rhombohedral TlLiSr2Br6 (R3) | ML-r2SCAN+rVV10 | estimated band gap 4.43 eV
MgGe2 (R-3m) | ML-r2SCAN | modulus of elasticity in shear 32.4 GPa